{"formula": "Nb4TaSb2", "sg": "I4/mcm", "xc": "ML-DFT-r2SCAN", "ν": 0.287}
{"formula": "Rh7IrNi4", "sg": "Cm", "xc": "ML-DFT-r2SCAN", "ν": 0.294}